Surrogate-model predictions for possibly hypothetical materials:

## La2CoZnAu (P21/m)
ML-r2SCAN results
formation energy: -0.39 eV per atom

## amorphous SiO2/HfO2 gate stack with 75% Cs–25% Zr oxide dipole layer
ML-r2SCAN results
remark: a learned potential made the glass; this method failed a lab check; the HfO2 is largely crystalline
threshold shift: -1.700 V

## ZnIn4SiO10 (P2_1/m)
ML-r2SCAN results
estimated band gap: 1.15 eV

## Ti2Cu3 on CdSe(10-10)
ML-r2SCAN results
interface energy: -0.27 J/m²

## Ra6CaSiAgP4 (P6/mmm)
ML-r2SCAN results
plasma frequency: 1.21 eV

## strontium platinum oxide (SrPtO3) (Pnma)
ML-r2SCAN results
bulk modulus: 159 GPa

## MoO2(001) (P4_2/mnm) contact on Zn2SnO4(010) (Imma) [spinel (110)]
ML-r2SCAN+rVV10 with HSE06 band edges results
remark: this method failed a lab check
electron barrier: 0.29 eV

## a-Si33.8Sr10.1O12.9N43.2
ML-r2SCAN results
remark: a learned potential made the glass
static dielectric constant: 9.9